Properties predicted by machine learning.

Sb in #166, dilute-limit Zr incorporation; ML-r²SCAN+rVV10; E_sol relative to the pure solute element 0.3 eV
NiMn₂La₂SrF₁₆ in #58; ML-r²SCAN+U and HSE06; optical dielectric constant 2.3
In₅AuSe₈ in #216; ML-r²SCAN+rVV10; bulk modulus B 66 GPa
film of Gd₃GaO₆(110) on InBr(010), fit 2; ML-r²SCAN+rVV10 (remark: this method failed a lab check); interface separation energy 0.7 J/m2